Predictions of a model fitted to DFT for known or invented materials (not calculations):

Ca2SnSe3 in P-3m1 / ML-r²SCAN+rVV10 / zero-point energy (ZPE): 24 meV atom⁻¹
BNbO₄ in I4₁md, #109 / ML-r²SCAN+U / zero-point energy (ZPE): 95 meV atom⁻¹